ZnSr<sub>2</sub>Si<sub>4</sub>Ge<sub>2</sub> [P6/mmm] by ML-r²SCAN+rVV10 -> interband ε2 (1.5 eV) 16.3
TiZnMgO<sub>4</sub> [Imma] by ML-r²SCAN -> gap slope with pressure 3 meV/GPa
Ta<sub>3</sub>Te<sub>8</sub> [C2/m] by ML-r²SCAN -> colour CIELAB (L*) 68.5
InCu<sub>2</sub>Y<sub>2</sub> [Cmmm] by ML-r²SCAN -> sunlight absorbed by an opaque piece 40.6 %
YRhIr2B2 [Cmmm] by ML-r²SCAN -> reflectance (550 nm) 51.7 %
NbYSr<sub>2</sub>O<sub>6</sub> [C2/m] by ML-r²SCAN shifted to the HSE06 gap -> Abbe number 31.5
GdY7O12 [I212121], (101) surface by ML-r²SCAN -> predicted gap at face 2.99 eV
Ta<sub>4</sub>Cr [Im-3m] by ML-r²SCAN -> widest phonon gap 14 cm-1
Cu<sub>2</sub>AlEr<sub>2</sub> [I4/mmm] by ML-r²SCAN -> volume 19.3 Å³ per atom
SrAtF [P4/nmm] by ML-r²SCAN+rVV10 -> hole density of states mass 3.35 m_e
SnLa<sub>2</sub>O<sub>2</sub> [I4/mmm] by ML-r²SCAN -> sunlight absorbed by an opaque piece 53.8 %
amorphous Hf51Al26Ni15Nb8 oxide by ML-r²SCAN with HSE06's shift (remark: a learned potential made the glass; this method failed a lab check) -> refractive index at 633 nm 2.020
O<sub>26</sub>H<sub>46</sub>Si<sub>2</sub> [P-1] by ML-r²SCAN + SOC -> conduction spin splitting coefficient α 0.0000 eV Å
CdZn3(CN2)4 [C222] by ML-r²SCAN -> highest phonon frequency 2239 cm-1
InTa<sub>4</sub>MgN<sub>2</sub> [Cmcm] by ML-r²SCAN -> states at Fermi level 0.376 per eV per atom
Zn<sub>14</sub>Ga<sub>3</sub>Si<sub>3</sub>Rh<sub>14</sub> [I4/m] by ML-r²SCAN -> interband ε2 (1 eV) 26.4
MoCaO<sub>4</sub> [P2<sub>1</sub>/c], Zn substitutional on Ca, growth conditions giving the lowest defect formation energy by ML-r²SCAN with HSE06 band edges (remark: further charges may be stable) -> formation energy with Fermi level at valence band top (charge +1) -0.51 eV
NbAg<sub>6</sub>F<sub>12</sub> [R-3] by ML-r²SCAN -> resistivity times mean free path along worst axis 320 ×10⁻¹⁶ Ω m²
Ir<sub>3</sub>Zr [Pm-3m] by ML-r²SCAN -> transverse sound speed 3.04 km/s
SnAlRaH [P3m1] by ML-r²SCAN -> refractive index 3.63
SrTeO<sub>4</sub> [I4<sub>1</sub>/a] by ML-r²SCAN + SOC -> valence spin splitting 0.00 meV
Sn<sub>8</sub>Au<sub>2</sub>Ag [C2/m] by ML-r²SCAN -> lowest plasma frequency 5.09 eV
K11NaMn4O16 [P21] by ML-r²SCAN+U -> predicted least direct gap slope with log volume -0.11 eV
Mg<sub>3</sub>CsBr<sub>7</sub> [C2/m] by ML-r²SCAN -> r2SCAN gap without the coupling 4.63 eV